# Values estimated by a neural network for possibly hypothetical materials

| formula | symmetry | system | method | lattice thermal conductivity [W/(m K)] |
|---|---|---|---|---|
| Sr2SiO3I2 | I4/m | at 300 K | ML-r2SCAN | 0.79 |
| LaZnPO | R-3m | at 300 K | ML-r2SCAN | 8.9 |
| CaAl₂SiO₆ | #5 | at 300 K | ML-r2SCAN | 9.7 |
| LiYS₂ | #122 | at 300 K | ML-r2SCAN+rVV10 | 4.1 |